Estimated by a model fitted to DFT

formula, space group, system, theory, "E_b (Lu_{Hf}[0] + Zr_{Hf}[0] → (Lu_{Hf}–Zr_{Hf})[0], energy cost of separating the pair) [eV]"
HfO2, Pca21, Lu on Hf's site next to Zr on Hf's site, estimated HSE06 hybrid DFT, -0.01